{"formula": "yttrium indium tungsten selenide (Y3InW7Se20)", "sg": "P-31m", "xc": "ML-r²SCAN", "electronic part of the relative permittivity at the r²SCAN level": 10}
{"formula": "hafnium titanium molybdenum oxide (HfTi4MoO10)", "sg": "Pmma", "xc": "ML-r2SCAN+U and HSE06", "high-frequency dielectric constant ε∞": 6.1}
{"formula": "Ba2Si7O16", "sg": "R-3", "xc": "ML-HSE", "high-frequency dielectric constant ε∞": 2.9}
{"formula": "IrO3H3", "sg": "P2_12_12_1", "xc": "ML-r²SCAN", "high-frequency dielectric constant ε∞": 4.9}
{"formula": "tantalum copper nickel oxide (Ta6CuNiO17)", "sg": "R-3m", "xc": "ML-r2SCAN+U and PBEsol+U", "high-frequency dielectric constant ε∞": 6.2}
{"formula": "cesium niobium oxide (CsNb3O8)", "sg": "Ibam", "xc": "ML-r²SCAN", "high-frequency dielectric constant ε∞": 4.5}
{"formula": "Si7Ge7Se21S", "sg": "P2_1/c", "xc": "ML-r2SCAN and PBEsol+U", "high-frequency dielectric constant ε∞": 7.3}
{"formula": "Er2Na2B2TeO10", "sg": "P2_1/c", "xc": "ML-r²SCAN", "high-frequency dielectric constant ε∞": 3.2}